Within ML-r²SCAN+rVV10, the (0001) face of bismuth trichloride (R3̄) is found to have an ionization energy of 8.00 eV.

The (101̄) face of Lu₂SnO₅ (C2/c) was studied in ML-DFT-r2SCAN, where its ionization energy equals 6.51 eV.

The (0001) face of BaRuSbO₆ (P312) was studied in ML-DFT-r2SCAN, where its ionization energy equals 3.39 eV.

Within ML-DFT-r2SCAN, the (012) face of Y₈Sc₂₃TcO₄₈ (P2) is found to have an ionization energy of 3.86 eV.

The (0001) face of AlSiSe₃ (R3̄) was studied in ML-r²SCAN+rVV10, where its ionization energy equals 6.20 eV.

The (101) surface of CaY2PtO6 (P21/c) was studied in ML-DFT-r2SCAN, where its ionization energy equals 3.61 eV.

The (010) face of CdHg₂O₃ (Cc) was studied in ML-DFT-r2SCAN, where its ionization energy equals 5.70 eV.

The (111̄) face of germanium diselenide (P2₁/c) was studied in ML-r²SCAN+rVV10, where its ionization energy equals 5.95 eV.